Machine-learning estimates, not calculations

{"compound": "LaMg3(110) (Fm-3m) with a ZrSi2(001) (Cmcm) overlayer", "method": "ML-r²SCAN+rVV10", "work of separation [J/m²]": 2.2}
{"compound": "Fd-3m LuIr2(111) on P63/mmc WSe2(0001)", "method": "ML-r²SCAN+rVV10", "remark": "this method failed a lab check: work of separation", "work of separation [J/m²]": 0.99}
{"compound": "Pm-3m Ni3Si(110) on F-43m AlSb(110)", "method": "ML-r²SCAN+rVV10", "remark": "this method failed a lab check: work of separation", "work of separation [J/m²]": 3.07}
{"compound": "ZrO2(100) (Pca2_1) with a ZrSi(010) (Cmcm) overlayer", "method": "ML-r²SCAN+rVV10", "remark": "this method failed a lab check: work of separation", "work of separation [J/m²]": 1.65}
{"compound": "Pm-3m MgAu(110) on P42/mnm IrO2(101)", "method": "ML-r²SCAN+rVV10", "work of separation [J/m²]": 2.6}
{"compound": "ZnWO4(010)/Nb(110) interface", "method": "ML-r²SCAN+rVV10", "remark": "this method failed a lab check: a work of adhesion's change between two substrates", "work of separation [J/m²]": 2.1}
{"compound": "P-3m1 PtSe2(0001) on P63/mmc LaSeF(0001)", "method": "ML-r²SCAN+rVV10", "remark": "this method failed a lab check: work of separation", "work of separation [J/m²]": 0.23}
{"compound": "Ag2SO4(001) (Fddd) with a PtSe2(0001) (P-3m1) overlayer", "method": "ML-r²SCAN+rVV10", "remark": "this method failed a lab check: work of separation", "work of separation [J/m²]": 0.42}
{"compound": "Nb3Sn(111) (Pm-3n) with an YAg(111) (Pm-3m) overlayer", "method": "ML-r²SCAN+rVV10", "work of separation [J/m²]": 2.71}
{"compound": "Sb2Se3(100) (Pnma) with a BaNbO3(110) (Pm-3m) overlayer", "method": "ML-r²SCAN+rVV10", "remark": "this method failed a lab check: work of separation", "work of separation [J/m²]": 0.85}
{"compound": "CaMg2Sb2(0001) (P-3m1) with a V2AlC(0001) (P6_3/mmc) overlayer", "method": "ML-r²SCAN+rVV10", "remark": "this method failed a lab check: work of separation", "work of separation [J/m²]": 2.25}
{"compound": "Ta6S(001) (C2/c) with a ThNi2(10-11) (P6/mmm) overlayer", "method": "ML-r²SCAN+rVV10", "work of separation [J/m²]": 3.84}
{"compound": "Ba2ZnBi2(010) (Ibam) with a HfMo2(110) (Fd-3m) overlayer", "method": "ML-r²SCAN+rVV10", "remark": "this method failed a lab check: work of separation", "work of separation [J/m²]": 1.51}
{"compound": "Fm-3m Ag(111) on Pnma Ni2Si(001)", "method": "ML-r²SCAN+rVV10", "work of separation [J/m²]": 2.44}
{"compound": "AuZn(111) (Pm-3m) with a Bi4Se3(0001) (R-3m) overlayer", "method": "ML-r²SCAN+rVV10", "work of separation [J/m²]": 0.98}
{"compound": "YGe(010) (Cmcm) with an Au(110) (Fm-3m) overlayer", "method": "ML-r²SCAN+rVV10", "work of separation [J/m²]": 2.84}
{"compound": "Pt(111) (Fm-3m) with a Ru2Si(010) (Pnma) overlayer", "method": "ML-r²SCAN+rVV10", "work of separation [J/m²]": 4.42}
{"compound": "LiBr(100) (Fm-3m) with a TmTl(111) (Pm-3m) overlayer", "method": "ML-r²SCAN+rVV10", "remark": "this method failed a lab check: work of separation", "work of separation [J/m²]": 0.57}
{"compound": "AgCoO2(0001) (P6_3/mmc) with a Mg2Si(110) (Fm-3m) overlayer", "method": "ML-r²SCAN+rVV10", "work of separation [J/m²]": 1.9}
{"compound": "P63/mmc Ti2GaN(10-10) on Fm-3m Al(100)", "method": "ML-r²SCAN+rVV10", "work of separation [J/m²]": 1.75}
{"compound": "TiSi(110) (Pnma) with an InTe(110) (Fm-3m) overlayer", "method": "ML-r²SCAN+rVV10", "work of separation [J/m²]": 1.25}
{"compound": "LaAlO3(01-12) (R-3c) with a Pd4S(100) (P-42_1c) overlayer", "method": "ML-r²SCAN+rVV10", "remark": "this method failed a lab check: work of separation", "work of separation [J/m²]": 1.84}
{"compound": "PbTiO3(100) (P4mm) with a BaMgF4(010) (Cmc2_1) overlayer", "method": "ML-r²SCAN+rVV10", "work of separation [J/m²]": 1.13}
{"compound": "P42/mnm TiO2(110) on P-3m1 MgAl2C2(0001)", "method": "ML-r²SCAN+rVV10", "work of separation [J/m²]": 1.12}
{"compound": "Pnnm CaBr2(010) on R-3m RbNdO2(10-14)", "method": "ML-r²SCAN+rVV10", "work of separation [J/m²]": 0.36}
{"compound": "β-gallia-type Al2O3(100)/Ru(0001) interface", "method": "ML-r²SCAN+rVV10", "remark": "this method failed a lab check: a work of adhesion's change between two substrates", "work of separation [J/m²]": 0.8}
{"compound": "GaGeTe(0001) (R-3m) with a MoTe2(0001) (P6_3/mmc) overlayer", "method": "ML-r²SCAN+rVV10", "work of separation [J/m²]": 0.25}
{"compound": "Tm(10-11) (P6_3/mmc) with a Zr(0001) (P6_3/mmc) overlayer", "method": "ML-r²SCAN+rVV10", "work of separation [J/m²]": 2.83}
{"compound": "P21/c ZrO2(110) on I4/mmm Na2HgO2(001)", "method": "ML-r²SCAN+rVV10", "work of separation [J/m²]": 1.01}
{"compound": "Sc2O2S(0001) (P6_3/mmc) with an AlB2(0001) (P6/mmm) overlayer", "method": "ML-r²SCAN+rVV10", "remark": "this method failed a lab check: work of separation", "work of separation [J/m²]": 0.72}
{"compound": "P63/mmc NbSe2(0001) on Fm-3m Rb2SnCl6(100)", "method": "ML-r²SCAN+rVV10", "remark": "this method failed a lab check: work of separation", "work of separation [J/m²]": 0.18}
{"compound": "Au(111) (Fm-3m) with a Ni2Si(001) (Pnma) overlayer", "method": "ML-r²SCAN+rVV10", "work of separation [J/m²]": 2.82}